monoclinic Ag₄CdHg₇In₄S₁₆ (C2/m, #12)
functional: ML-r²SCAN
shear modulus G: 16.5 GPa

rhombohedral AuBa₈Rh₃ (R3̄m, #166)
functional: ML-r2SCAN+rVV10
shear modulus G: 6.2 GPa

LaZr3Cu5Sb5 (P-4m2)
functional: ML-r²SCAN
shear modulus G: 47.9 GPa

LaPtIn (F-43m)
functional: ML-r²SCAN
shear modulus G: 20.2 GPa

monoclinic S₂SeZn₃ (C2, #5)
functional: ML-r²SCAN
shear modulus G: 33.7 GPa

tetragonal Ge₂LaNi₉ (I4₁/amd, #141)
functional: ML-r²SCAN
shear modulus G: 70 GPa

orthorhombic Au₂CdGeS₄ (Pna2₁, #33)
functional: ML-r²SCAN
shear modulus G: 10.4 GPa

trigonal ScSe₃Si (P3̄1m, #162)
functional: ML-r2SCAN+rVV10
shear modulus G: 19.6 GPa

monoclinic Al₂MgSb₄Sr₂ (C2/m, #12)
functional: ML-r2SCAN+rVV10
shear modulus G: 19.7 GPa

orthorhombic Cu₂O₃Pt₄Zr₂ (Cmmm, #65)
functional: ML-r²SCAN
shear modulus G: 62 GPa

orthorhombic NiO₃Tl₂ (Pbcm, #57)
functional: ML-r²SCAN
shear modulus G: 19.2 GPa

trigonal BaPt₂Sn₄Y (P3̄m1, #164)
functional: ML-r²SCAN
shear modulus G: 29.7 GPa

Ni2TaAl (Fm-3m)
functional: ML-GGA-PBEsol
shear modulus G: 63 GPa

triclinic Cl₈In₄LaTl (P1, #1)
functional: ML-r2SCAN+rVV10
shear modulus G: 6.2 GPa

orthorhombic BiGaO₇Y₂ (Imma, #74)
functional: ML-r²SCAN
shear modulus G: 90 GPa

monoclinic Ag₂₄Mo₃ReSe₃₂Ti₄ (C2/m, #12)
functional: ML-r²SCAN
shear modulus G: 10.1 GPa

hexagonal BiCHf₂ (P6₃/mmc, #194)
functional: ML-r²SCAN
shear modulus G: 61 GPa

HfTa3Cu6Pd6 (P4/mmm)
functional: ML-DFT-LDA
shear modulus G: 74 GPa

Nb3Ni8Ir24W (I-42d)
functional: ML-r²SCAN
shear modulus G: 169 GPa

HfI2 (Pnnm)
functional: ML-r²SCAN
shear modulus G: 13.4 GPa

RbKNiV2O7 (P42/mnm)
functional: ML-r2SCAN+U
shear modulus G: 21.8 GPa

Mg4MnSn3Sb8O24 (P-1)
functional: ML-r²SCAN
shear modulus G: 35.9 GPa

monoclinic LiTa₃O₄·2H₂O (C2/c, #15)
functional: ML-r2SCAN+rVV10
shear modulus G: 67 GPa

orthorhombic Ba₂BiMnS₅ (Cmc2₁, #36)
functional: ML-r2SCAN+rVV10
shear modulus G: 19.1 GPa